## Zn4LiRb11O16 [I-42m, tetragonal]
ML-r2SCAN+U shifted to the HSE06 gap results
Vd: 29

## HCaInO3 [Imm2, orthorhombic]
ML-r2SCAN shifted to the HSE06 gap results
Vd: 36

## B14H16AuN8S10 [P-1]
ML-r2SCAN+rVV10 shifted to the HSE06 gap results
Vd: 10

## SnCdS2 [P2_1/c, monoclinic]
ML-r2SCAN with independent particles and HSE06's gap results
Vd: 8

## CsSbS2O8 [P-3, trigonal]
ML-r2SCAN+U shifted to the HSE06 gap results
Vd: 34

## Mg2TiO5 [Cmc21]
ML-r2SCAN shifted to the HSE06 gap results
Vd: 33

## Rb3YbV2S8 [P-3m1]
ML-r2SCAN shifted to the HSE06 gap results
Vd: 7

## SrCr2MgO6 [P1, triclinic]
ML-r2SCAN+U shifted to the HSE06 gap results
Vd: 7

## Tl2HgSnBr4 [C2/m]
ML-r2SCAN+rVV10 shifted to the HSE06 gap results
Vd: 8

## VZnRbO4 [Pnma, orthorhombic]
ML-r2SCAN shifted to the HSE06 gap results
Vd: 29

## Nb2Ca3O8 [R-3m, rhombohedral]
ML-r2SCAN shifted to the HSE06 gap results
Vd: 38

## Al3Ga2SI9 [P1, triclinic]
ML-r2SCAN+rVV10 shifted to the HSE06 gap results
Vd: 15